About these data: all values are estimated by a machine-learned model of the named method and are neither calculated nor measured. Some random noise has been added.

[ML-predicted HSE] The pairing energy (positive means attraction) for neutral defects for a pair made of an Au-on-Si substitution and a B-on-Ge substitution in zinc-blende GeSi (atomically ordered alloy) is about 0.3 eV.
Modelling a complex of a substitutional Au dopant and C at an interstitial site in α-Ge with ML-predicted HSE, one finds that the Eb (neutral pair from neutral constituents, isolated defects minus complex) is about 1.07 eV.
Next is S on Si's site next to interstitial Cr in diamond cubic Si (Fd-3m), where ML-predicted HSE puts the binding energy (positive if they attract) (between neutral defects) at 0.9 eV.
This section concerns interstitial O held at the Sn4V complex in diamond cubic Si, whose interstitial detachment energy (cost of moving the added interstitial far from the cluster, all species neutral) in ML-predicted HSE is 0.7 eV.
Applied to a vacancy with four Be on neighbouring lattice sites in α-germanium after capturing one Pd atom in an interstitial position (remark: all defects neutral), ML-predicted HSE gives the binding energy of the added interstitial as about 2.33 eV.
Within ML-predicted HSE, the pair binding energy (neutral pair from neutral constituents, positive = bound) for a defect pair of a Nb substitutional and a Hf substitutional (Nb_Ge–Hf_Ge) in diamond-cubic Ge comes to 1.7 eV.
Here the neutral-interstitial binding energy for the vacancy-dopant cluster BiV in Si-I with a single Al interstitial attached is given by ML-predicted HSE as about 5.0 eV.
Turning to interstitial Al neighboring interstitial Au in zinc-blende Si0.5Ge0.5 (alloy with ordered site occupancy), the ML-predicted HSE pairing energy for neutral defects (isolated defects minus complex) amounts to about 1.7 eV.
Question: For the complex formed by a substitutional Sc impurity at the Ge site and a Fe interstitial (Sc<sub>Ge</sub>–Fe<sub>i</sub>) in zinc-blende Si<sub>0.5</sub>Ge<sub>0.5</sub> (alloy in an ordered configuration), what is the E<sub>b</sub> (positive means attraction) for neutral defects in ML-predicted HSE? Answer: 2.1 eV.
If you need the E_bind for neutral defects (energy cost of separating the pair) for the (Ni_Si–Be_Si) defect complex in Si-I, ML-predicted HSE gives 0.45 eV.
For reference, the ML-predicted HSE binding energy (energy cost of separating the pair) for neutral pair from neutral constituents for S_Si-H_i in zinc-blende GeSi (an ordered alloy) is 1.90 eV.
Next is an interstitial Mo atom bound to a single Ge3V defect in diamond cubic Si (Fd-3m, No. 227), where ML-predicted HSE puts the capture energy (drop in energy on adding one neutral interstitial to the neutral cluster) at 3.0 eV.
For the E_b (neutral defects, positive = bound) of F on Si's site next to interstitial Pd in diamond cubic Si (Fd-3m), ML-predicted HSE yields 2.6 eV.
The pairing energy (neutral defects, energy released on pairing) for Cd on Ge's site next to interstitial F in diamond-cubic Ge (Fd-3m), according to ML-predicted HSE, is about 1.31 eV.
If ML-predicted HSE is used for La at a substitutional site paired with Ti at a substitutional site in diamond cubic Si, the resulting complex binding energy (neutral pair from neutral constituents, positive = bound) is 2.7 eV.
